K2H2RuO5 (P2_12_12_1); ML-r2SCAN + spin-orbit coupling; spin-splitting parameter α of the conduction band: 0.0723 eV Å